Surrogate-model predictions

| crystal | theory | work of separation [J/m²] |
|---|---|---|
| ZrB2 (10-11) [P6/mmm] grown on ScB12 (111) [Fm-3m] | ML-r2SCAN+rVV10 | 4.75 |